Estimates, from a fitted model

Columns: ML-estimated elastic constant C13 [GPa]; ML-estimated indentation hardness [HV]; ML-estimated polycrystalline bulk modulus [GPa]; ML-estimated formation energy [eV/atom]
Zr2SrK2Cs4O8 | 27.5, 277, 43.5, -2.59
MnBe2Ge2O7 | 93, 770, 138, -2.38
Rh0.99Ir0.01 | 195, 93, 272, 0.00
Ba4LiScO8 | 51, 557, 85, -2.76
Zn3SiMoO8 | 83, 583, 89, -2.15
PtPdSrO6 (No. 163) | 67, 583, 102, -1.13
Na3BiF6 | 30.1, 159, 37.1, -2.69
barium chlorobromide (BaBrCl) | 21.9, 49.9, 31.6, -2.83
SiRh5B2 | 213, 969, 245, -0.54
Mn0.02Ni0.98H2O2 | 24.6, 347, 55, -1.14
AlN0.8Pd0.2 (P63mc) | 95, 1361, 171, -1.26
Sn0.1Pb0.9BeF4 | 33.3, 197, 44.5, -2.93
NP | 37.9, 1088, 59, -0.02
manganese disilicide (MnSi2) | 73, 1233, 152, -0.28
BeCeSe2S | 29.7, 354, 61, -1.61
Y0.04Ti1.96AlC0.408N0.392 | 69, 492, 145, -0.90